Properties predicted by machine learning for materials that may not exist.

Q: What does ML-HSE06 give for the orthorhombic NiOHF (012) surface (space group No. 62) (from the bulk band edges)?
A: The ionisation energy is 7.0 eV.

Task: estimate the ML-r2SCAN result for the tetragonal Pt5MgTe (110) surface (space group No. 123).
Answer: E_surf 1.3 J/m^2

Task: estimate the ML-r2SCAN result for amorphous silicon magnesium aluminum oxide (Si0.42Mg0.41Al0.17O1.505) (remark: a learned potential made the glass).
Answer: ε(0) 7.1

Q: What does ML-r2SCAN+rVV10 with HSE06 band edges give for substitutional S on the P site in rhombohedral ordered Ge0.5Si0.5P (space group No. 160) (in the growth that favours it most) (remark: further charges may be stable)?
A: The formation energy (EF = Eg/2) is 1.0 eV.

Q: What does ML-r2SCAN+rVV10 give for amorphous Te-In-Si (32 at.% In and 15 at.% Si, balance Te) (remark: a learned potential made the glass)?
A: The formation energy is -0.2 eV/atom.

Q: What does ML-RPBE give for the cubic NiCo6Ge (331) surface (space group No. 225)?
A: The RPBE ΔE_ads(*C) is 1.8 eV.

Task: estimate the ML-r2SCAN result for the a-SiO2/a-HfO2 interface with Ba–Li oxide interlayer (cation ratio 50:50) (remark: a learned potential made the glass; this method failed a lab check; the HfO2 is largely crystalline).
Answer: threshold-voltage change (ΔVTH) -1.20 V

Q: What does ML-r2SCAN give for tetragonal In3Bi8As9Pd12Rh (space group No. 123)?
A: The ρ(300 K) is 50 μΩ-cm.

Task: estimate the ML-r2SCAN+rVV10 result for double-layer Ag2Br(OH)3 (remark: this method failed a lab check).
Answer: work of separation W_sep 0.51 J/m^2

Task: estimate the ML-r2SCAN+rVV10 result for 1L MoSSe (S side down) on a TiN(100) electrode.
Answer: energy per unit area to separate the interface into unrelaxed slabs 0.8 J/m^2

Task: estimate the ML-r2SCAN result for the cubic ordered Zn0.75Mg0.25Te (110) surface (space group No. 215).
Answer: ionisation energy 5.6 eV

Task: estimate the ML-r2SCAN+rVV10 result for F-43m AlP(110) on Pnma ZrPtGe(001) (remark: this method failed a lab check).
Answer: W_sep 2.1 J/m^2

Q: What does ML-r2SCAN with HSE06's shift give for amorphous hafnium magnesium zirconium oxide (Hf0.54Mg0.35Zr0.11O1.65) (remark: a learned potential made the glass; this method failed a lab check)?
A: The predicted Tauc gap is 5.5 eV.

Task: estimate the ML-r2SCAN+U and HSE06 result for orthorhombic Hf4SrO8 (space group No. 62).
Answer: electronic dielectric constant 5.3

Q: What does ML-r2SCAN+U give for cubic Co3Tl2F9 (space group No. 221) (at 300 K)?
A: The isotopically pure lattice thermal conductivity is 1.4 W/(m·K).

Task: estimate the ML-r2SCAN+rVV10 with HSE06 band edges result for rhombohedral NaBiO3(0001) on cubic GaAs(110).
Answer: VBM of NaBiO3 relative to GaAs -2.1 eV

Task: estimate the ML-r2SCAN+rVV10 with HSE06 band edges result for a vacancy on the C sublattice in triclinic C26H32N8O6S2 (space group No. 2) (remark: further charges may be stable).
Answer: (+1/0) level relative to the valence band maximum 0.2 eV

Q: What does ML-r2SCAN give for monoclinic Ga24Pt9La4 (space group No. 12)?
A: The shear elastic modulus is 57 GPa.

Task: estimate the ML-r2SCAN+rVV10 result for tetragonal ordered GaSb0.5P0.5 (space group No. 115) (remark: without LO-TO splitting).
Answer: highest optical phonon frequency at Γ 328 cm-1

Q: What does ML-r2SCAN give for amorphous Sb53Sn47 oxide (remark: a learned potential made the glass)?
A: The ε(0) is 15.

Q: What does ML-RPBE give for the (100) surface of YIrSi (space group Pnma)?
A: The RPBE adsorption energy of CH3 is 0.3 eV.

Task: estimate the ML-HSE06 result for amorphous Ta42Si41Ti9Y8 oxide (remark: a learned potential made the glass).
Answer: predicted gap with tail states 4.7 eV

Task: estimate the ML-HSE06 result for the (131) surface of Ba4Ra6Nb7Cu3O29 (space group C2/c) (from the bulk band edges).
Answer: ionisation energy 4.5 eV

Q: What does ML-r2SCAN+rVV10 give for 1L GaSe on a NiSi2(110) electrode?
A: The energy per unit area to separate the interface into unrelaxed slabs is 0.3 J/m^2.